According to ML-r²SCAN, AlInPdAu [I-42m] has a ρ(300 K) of 9.2 μΩ-cm.
At the ML-r²SCAN+rVV10 with HSE06 band edges level, Os(0001) on V2O5(001) (shcherbinaite structure) shows an electron barrier height of 0.47 eV.
According to ML-r²SCAN, TiPd4Cu5 [P-1] has a plasma energy of 3.66 eV.
According to ML-r²SCAN, the Nb3GaC2(20-21) surface [P63/mmc] has a surface formation energy of 2.24 J/m2.
At the ML-r²SCAN+rVV10 with HSE06 band edges level, an As_Si center in Si2Se3S [Cm] (remark: further charges may be stable) shows a (0/−1) CTL above the VBM of 1.65 eV.
At the ML-r²SCAN+rVV10 level, the K3Ce2PuSe6(100) surface [C2/m] (from the bulk band edges) shows an ionization potential of 3.20 eV.
At the ML model of a dielectric-dependent hybrid + spin-orbit coupling level, PbSnO3/LaScO3 on LaAlO3(001) (remark: this method failed a lab check) shows a VBO (PbSnO3 relative to LaScO3) of 0.52 eV.
At the ML-r²SCAN level, In in Ti at 400 K shows a grain boundary segregation free energy of -0.24 eV.